# Machine-learning estimates for known or invented materials

According to ML-r2SCAN, C3NTi3W (Pm-3m) has a mean atomic volume of 10.02 Å^3/atom.
At the ML-r2SCAN level, InMg2N2Na (Pm-3m) shows an optical reflectivity R at 450 nm of 24.4 %.
According to ML-r2SCAN, BaMn9O34Ti3W3 (P-1) has a P-wave velocity VP of 5.81 km s⁻¹.
According to ML-r²SCAN+rVV10 with HSE06 band edges, cubic Si(111) covered by orthorhombic CrSBr(001), coincidence cell 3 has a CBO (film − the substrate) of -0.20 eV.
At the ML-r²SCAN+U level, Cu13V6 (I4/mmm) shows an incompressibility K of 153 GPa.
According to ML-r²SCAN+rVV10, a B2 ErMg(110)/rhombohedral RbLaO2(0001) stack, coincidence cell 2 has an interface dipole Δ of 2.02 eV.
According to ML-r²SCANh, of the electrons alone, at long wavelengths, As3PSi2Sr2 (C2) has a refraction index of 2.97.
At the ML-r²SCAN shifted to the HSE06 gap level, CdHg3Se4 (R3m) shows an E_onset (direct absorption, α = 1/μm) of 0.40 eV.
At the ML-r2SCAN level, Ag2BaSe2 (R-3m) shows an E_CB2 − E_CB1 of 1.58 eV.
At the ML-r²SCAN+rVV10 level, SnGeSb2Te4I2 (P21/m) shows a cohesive energy including spin-orbit coupling of 2.59 eV per atom.
According to ML-r2SCAN, Ba2GeS3 (P213) has an E_coh of 4.48 eV per atom.
According to ML-r²SCAN with spin–orbit coupling, ZnCrO4 (zinc chromate) (Cmcm) has an Eg (r2SCAN+SOC) of 2.17 eV.